ML estimates for real and hypothetical materials (not calculations):

compound & space group & theory & remark & result \\
\hline
Bi2 Ge4 Ni2 P2 Zr9 & P4/nmm & ML-r2SCAN, quasi-harmonic to first order & - & direction-averaged linear expansion coefficient α$_{L}$(300 K) computed with the r2SCAN functional 9 ×10⁻⁶ K⁻¹ \\
amorphous As$_{6}$Sb$_{48}$Se$_{10}$S$_{36}$ & - & ML-r2SCAN with HSE06's shift & a learned potential made the glass; this method failed a lab check & predicted Tauc gap 0.9 eV \\
BaFe2Te2S2 & Cccm & ML-r2SCAN and r2SCAN+rVV10 & - & static dielectric constant κ 13 \\
Ag3 In3 Mg1 & Pcca & ML-DFT (r2SCAN) & - & predicted bandgap 0.0 eV \\